Surrogate-model predictions

We ran ML-estimated HSE06 on the Ni-Ta pair (Ni_i–Ta_Ti) in anatase titanium dioxide (I41/amd) and found that its binding energy (positive if they attract) (between neutral defects) is 0 eV.

When the Y-C pair (Y_Si–C_Si) in alpha-quartz silica (P3221) is calculated with ML-estimated HSE06 (remark: shallow levels aren't counted), the transition level above valence band (0/-1) is 2.38 eV.

When the Fe-Be pair (Fe_Ga–Be_Ga) in zinc-blende gallium arsenide (F-43m) is calculated with estimated HSE06, the binding energy (positive if they attract) (Be_Ga(-1) + Fe_Ga(0) → Be_Ga–Fe_Ga(-1)) is 0 eV.

We ran ML-estimated r2SCAN on interstitial Be diffusion in zinc-blende boron arsenide (F-43m) (net charge 0) and found that its migration barrier is 0.89 eV.

We ran ML-predicted HSE06 on the Ta-Re pair (Ta_Zr–Re_Zr) in monoclinic zirconium dioxide (P21/c) and found that its binding energy (positive if they attract) (between neutral defects) is 0.21 eV.

We ran ML-predicted HSE06 on Ti on Mg's site next to interstitial Mg in MgO (Fm-3m) and found that its binding energy (positive if they attract) (between neutral defects) is 1.04 eV.

When the F-C pair (F_i–C_Ga) in wurtzite gallium nitride is calculated with surrogate HSE06 (remark: shallow levels aren't counted), the transition level above valence band (+1/0) is 0.93 eV.

We ran ML-estimated r2SCAN on interstitial Sr diffusion in orthorhombic disilicon dinitride oxide (Cmc21) (doubly positive) and found that its migration barrier is 1.15 eV.

When interstitial Mg diffusion in tetragonal tin monoxide (P4/nmm) (doubly positive) is calculated with surrogate r2SCAN, the migration barrier is 0.69 eV.

When Fe on Al's site next to a vacancy of N in wurtzite AlN (P63mc) is calculated with ML-HSE06 (remark: shallow levels aren't counted), the transition level above valence band (-1/-2) is 5.07 eV.

We ran ML-predicted r2SCAN on vacancy-assisted diffusion of substitutional Se on Ti sites in rock-salt titanium nitride (Fm-3m) and found that its migration barrier is 4.03 eV.

When the Ta-Be pair (Ta_In–Be_In) in bixbyite indium(III) oxide (Ia-3) is calculated with estimated HSE06, the binding energy (positive if they attract) (Be_In(0) + Ta_In(+2) → Be_In–Ta_In(+2)) is 0.38 eV.

When the N-Li pair (N_O–Li_Hf) in m-hafnia is calculated with surrogate HSE06 (remark: shallow levels aren't counted), the transition level above valence band (-1/-2) is 2.78 eV.

When interstitial vanadium diffusion in zinc-blende ZnTe (F-43m) (triply positive) is calculated with estimated r2SCAN, the migration barrier is 1.24 eV.

We ran ML-HSE06 on Na on Ga's site next to a vacancy of Ga in β-Ga2O3 (C2/m) (remark: shallow levels aren't counted) and found that its transition level above valence band (-4/-5) is 2.88 eV.

We ran estimated HSE06 on the F-N pair (F_i–N_Sb) in gallium antimonide-I and found that its binding energy (positive if they attract) (Fermi level at mid-gap) is 0.38 eV.

We ran surrogate r2SCAN on Ge migration by the interstitial mechanism in CaF2 (Fm-3m) (fluorite-type, charge +4) and found that its migration barrier is 2.39 eV.

When the Ta-Sr pair (Ta_Mo–Sr_Mo) in molybdenite (molybdenum disulphide) (P63/mmc) is calculated with ML-estimated HSE06, the binding energy (positive if they attract) (Sr_Mo(-2) + Ta_Mo(-1) → Sr_Mo–Ta_Mo(-3)) is -0.9 eV.

We ran ML-HSE06 on Al on La's site next to W on La's site in hexagonal La2O3 (P-3m1) and found that its binding energy (positive if they attract) (Al_La(-1) + W_La(-2) → Al_La–W_La(-3)) is 0.43 eV.

We ran ML-predicted HSE06 on Sc on Be's site next to interstitial O in wurtzite BeO (P63mc) (remark: shallow levels aren't counted) and found that its transition level above valence band (-1/-3) is 8.43 eV.

When the Mg-La pair (Mg_Ga–La_In) in IGZO (InGaZnO4) (P2/m) (ordered mixed crystal) is calculated with estimated HSE06, the binding energy (positive if they attract) (between neutral defects) is 0.16 eV.

When the Re-Na pair (Re_Hf–Na_Hf) in ordered Hf0.5Zr0.5O2 (Pc) (ordered mixed crystal) is calculated with ML-HSE06, the binding energy (positive if they attract) (Na_Hf(-3) + Re_Hf(-3) → Na_Hf–Re_Hf(-6)) is -1.08 eV.

When the P-O pair (P_B–O_N) in boron nitride (BN) (F-43m) is calculated with surrogate HSE06, the binding energy (positive if they attract) (O_N(-1) + P_B(0) → O_N–P_B(-1)) is 3.44 eV.

We ran surrogate HSE06 on interstitial In diffusion in rutile germania (P42/mnm) (singly positive) and found that its migration barrier is 0.7 eV.

We ran ML-predicted HSE06 on the W-Si pair (W_Zn–Si_Zn) in zinc-blende ZnSe and found that its binding energy (positive if they attract) (Si_Zn(+2) + W_Zn(+2) → Si_Zn–W_Zn(+4)) is -1.26 eV.

We ran ML-predicted HSE06 on the S-N pair (S_C–N_C) in zinc-blende silicon carbide and found that its binding energy (positive if they attract) (N_C(+1) + S_C(+2) + e⁻ → N_C–S_C(+2)) is -0.48 eV.

When the Y-Mg pair (Y_W–Mg_W) in 2H-tungsten disulfide (P63/mmc) is calculated with ML-HSE06 (remark: shallow levels aren't counted), the transition level above valence band (-2/-3) is 1.47 eV.

We ran ML-estimated HSE06 on vacancy-assisted diffusion of substitutional As on C sites in diamond-cubic carbon (Fd-3m) (singly positive) and found that its migration barrier is 9.17 eV.

We ran surrogate r2SCAN on interstitial Ni diffusion in bixbyite yttria (Ia-3) (singly positive) and found that its migration barrier is 0.93 eV.

When interstitial Mn diffusion in wurtzite zinc oxide (P63mc) (net charge 0) is calculated with ML-predicted HSE06, the migration barrier is 0.59 eV.

When the F-Mn pair (F_i–Mn_Ti) in tetragonal STO (I4/mcm) is calculated with surrogate HSE06, the binding energy (positive if they attract) (Mn_Ti(+1) + F_i(-1) → Mn_Ti–F_i(0)) is 0.3 eV.

When vacancy-assisted diffusion of substitutional F on As sites in ordered zinc-blende In0.5Ga0.5As (P-4m2) (triply positive) is calculated with ML-estimated HSE06, the migration barrier is 2.2 eV.